Approximate values from a learned model.

ML-DFT-r2SCAN run on Y5Si3 on InAlAs2(001) finished: interfacial energy γ = -0.9 J/m^2
ML-DFT-r2SCAN run on tetragonal Ca3Cu2Lu2O5Se2 in I4/mmm, #139, (1 0 3) surface finished: surface energy = 0.8 J/m^2
ML-HSE06+SOC run on In0.125Ga0.875P–GaP heterointerface grown on In0.25Ga0.75P(001) (remark: this method failed a lab check) finished: band offset CBM(second layer) − CBM(first layer) = -0.1 eV
ML-r²SCAN+U run on monoclinic KVOCl4 in C2, #5 finished: ΔHf = -1.7 eV per atom
ML-r²SCAN+rVV10 with HSE06 band edges run on cubic Mg2Sn(111) covered by tetragonal YSi2(103) (remark: this method failed a lab check) finished: electron barrier height = 0.2 eV
ML-r²SCAN with HSE06 band edges run on monoclinic ZnSiAsP in Cc, #9, Al on the Zn site, growth conditions giving the lowest defect formation energy (remark: further charges may be stable) finished: defect formation energy at mid-gap = 0.4 eV
ML-r²SCAN, quasi-harmonic to first order run on Cs3Al2P3 in P21/m finished: r2SCAN-calculated average linear thermal expansivity at T = 300 K = 21 ×10⁻⁶ K⁻¹
ML-DFT-r2SCAN run on orthorhombic Ca12Zn5Sn in Immm, #71 finished: predicted E_gap = 0.0 eV
ML-DFT-r2SCAN run on AuPd in Pmma, Pd and Au on each other's sites, charge: 0 finished: formation energy of a pair of neighbouring anti-site defects = 0.5 eV
ML-r²SCAN with HSE06 band edges run on TaRu/Ga2AsP(001) Schottky junction (remark: this method failed a lab check) finished: electron barrier height = 1.0 eV
ML-r²SCAN with hybrid band edges run on InP channel with an amorphous Sc0.8Al0.2O1.5 dielectric (remark: a learned potential made the glass; this method failed a lab check) finished: band offset CBM(insulator) − CBM(semiconductor) = 2.7 eV
ML-r²SCAN+rVV10 run on Li2CdSiTe4 in I-42m finished: compression modulus = 31 GPa